Machine-learning estimates, not calculations

Crystal, Space group, System, Method, Remark, Result
3C-SiC, -, "S(i) migration, doubly negative", ML-r²SCAN, -, migration barrier 1.9 eV
fluorite CaF2, -, pair made of a substitutional germanium impurity at the calcium site and a substitutional oxygen impurity at the fluorine site (Ge(Ca)–O(F)), surrogate HSE, -, binding energy for (Ge(Ca)-O(F))^{-3} formed from Ge(Ca)^{-2} + O(F)^{-1} (positive if bound) -0.34 eV
zinc blende GaAs, -, pair made of a vacancy on the arsenic sublattice and a nickel interstitial defect (V(As)–Ni(i)), estimated HSE, -, binding energy for Fermi level at the valence band maximum (positive if bound) 0.54 eV
wurtzite GaN, P63mc, W on Ga's site next to interstitial Co, ML-HSE, -, binding energy for (W(Ga)-Co(i))^{+1} formed from W(Ga)^{0} + Co(i)^{+1} (positive if bound) 0.64 eV
wurtzite AlN, -, pair made of a substitutional gallium impurity at the aluminum site and a sodium interstitial defect (Ga(Al)–Na(i)), estimated HSE, -, binding energy for (Ga(Al)-Na(i))^{+1} formed from Ga(Al)^{0} + Na(i)^{+1} (positive if bound) 0.09 eV
bixbyite Sc2O3, -, "S(i) migration, doubly positive", estimated r²SCAN, -, migration barrier 1.57 eV
α-Al2O3, R-3c, Be on Al's site next to Se on O's site, surrogate HSE, shallow levels aren't counted, charge-state transition level (+5/+4) referenced to the VBM 0 eV
ferroelectric orthorhombic HfO2, -, pair made of a sodium interstitial defect and interstitial oxygen (Na(i)–O(i)), surrogate HSE, -, binding energy for (Na(i)-O(i))^{+2} formed from Na(i)^{+1} + O(i)^{+1} (positive if bound) -0.03 eV
zinc blende GaP, -, pair made of a substitutional carbon impurity at the phosphorus site and a substitutional magnesium impurity at the gallium site (C(P)–Mg(Ga)), ML-estimated HSE, -, binding energy for (C(P)-Mg(Ga))^{-2} formed from C(P)^{-1} + Mg(Ga)^{-1} (positive if bound) -0.36 eV
Si-I, -, pair made of a cobalt interstitial defect and an iron interstitial defect (Co(i)–Fe(i)), ML-HSE, shallow levels aren't counted, charge-state transition level (+2/+1) referenced to the VBM 0.27 eV
α-quartz SiO2, "P3221, #154", pair made of a substitutional phosphorus impurity at the silicon site and a substitutional scandium impurity at the silicon site (P(Si)–Sc(Si)), ML-estimated HSE, shallow levels aren't counted, charge-state transition level (+1/0) referenced to the VBM 0.57 eV
zircon-type HfSiO4, -, pair made of a substitutional silver impurity at the silicon site and a substitutional carbon impurity at the oxygen site (Ag(Si)–C(O)), surrogate HSE, -, binding energy for (Ag(Si)-C(O))^{-3} formed from Ag(Si)^{-3} + C(O)^{0} (positive if bound) 0.84 eV
rutile SnO2, -, pair made of a substitutional phosphorus impurity at the oxygen site and a substitutional yttrium impurity at the tin site (P(O)–Y(Sn)), ML-HSE, -, binding energy for neutral defects (positive if bound) 1.85 eV
Ge, Fd-3m, "P migration by the vacancy mechanism, diamond-cubic, on Ge's site, paired with a vacancy of Ge, charge +1", estimated r²SCAN, -, migration barrier 1.63 eV
rhombohedral AlLaO3, -, "Sn(i) migration, doubly positive", ML-predicted r²SCAN, -, migration barrier 1.48 eV
ZrHfO4, "Pc, #7", "pair made of a substitutional fluorine impurity at the oxygen site and a potassium interstitial defect (F(O)–K(i)), modeled as an ordered alloy", ML-predicted HSE, -, binding energy for (F(O)-K(i))^{+2} formed from F(O)^{+1} + K(i)^{+1} (positive if bound) -0.09 eV